Estimates from a network trained on simulations (not calculations)

According to ML-RPBE, a (011)-oriented Yb<sub>2</sub>Cu<sub>14</sub>Si<sub>4</sub>Pt surface (space group P-1) has a H adsorption energy (RPBE) of -0.3 eV.
According to ML-DFT-r2SCAN, a (01-15)-oriented MgTi<sub>3</sub>Ni<sub>4</sub> surface (space group R-3m) has a r²SCAN ΔE<sub>ads</sub>(H) of -0.9 eV.
According to an ML model of the study of adsorption in HSE06 (starting from r²SCAN's structures), the (001) surface of Ni23Ag17 (space group P1) has a HSE06 adsorption energy of S of -0.5 eV.
According to ML-DFT-r2SCAN, a (111)-oriented BiCu<sub>6</sub>O<sub>8</sub> surface (space group Fm-3m) has a r²SCAN ΔE<sub>ads</sub>(H) of -1.4 eV.
At the ML-DFT-r2SCAN level, a (001)-oriented IrAl surface (space group Pnma) shows a r²SCAN ΔE<sub>ads</sub>(S) of -1.4 eV.
At the ML-BEEF-vdW, on RPBE's structures level, a (100)-oriented FeRh<sub>3</sub> surface (space group Pm-3m) shows an O adsorption energy (BEEF-vdW) of 0.0 eV.
At the ML-RPBE level, a (010)-oriented WZn<sub>2</sub> surface (space group Cmc2<sub>1</sub>) shows a H adsorption energy (RPBE) of -0.2 eV.
According to ML-RPBE, a (112)-oriented LaMg<sub>2</sub>Al<sub>2</sub> surface (space group I4/mmm) has an energy of adsorption of OH (GGA-RPBE) of -1.5 eV.
According to ML-RPBE, the (111) surface of La2GaMn3 (space group Fmmm) has a N adsorption energy (RPBE) of -1.5 eV.
At the ML-BEEF-vdW, on RPBE's structures level, a (0001)-oriented Sb<sub>3</sub>Mg<sub>5</sub>N<sub>8</sub> surface (space group R-3m) shows an O adsorption energy (BEEF-vdW) of 0.9 eV.
At the ML-RPBE level, the (001) surface of CeIrIn (space group Pnma) shows an energy of adsorption of OH (GGA-RPBE) of -1.4 eV.
According to ML-RPBE, a (011)-oriented Sc<sub>2</sub>Zr<sub>2</sub>O<sub>7</sub> surface (space group P-1) has an energy of adsorption of CO (GGA-RPBE) of -0.3 eV.
According to ML-BEEF-vdW, on RPBE's structures, a (001)-oriented FePtZn<sub>2</sub> surface (space group Pmmn) has an O adsorption energy (BEEF-vdW) of 0.1 eV.
At the ML model of the study of adsorption in HSE06 (starting from r²SCAN's structures) level, a (30-1)-oriented Co<sub>19</sub>Ge<sub>12</sub> surface (space group C2) shows a HSE06 adsorption energy of N of -0.3 eV.
According to an ML model of the study of adsorption in HSE06 (starting from r²SCAN's structures), a (131)-oriented SrYCuSe<sub>2</sub>S surface (space group Cmcm) has a HSE06 adsorption energy of H of 1.1 eV.
According to ML-RPBE, the (311) surface of Pd7Te (space group Fm-3m) has a C adsorption energy (RPBE) of 1.9 eV.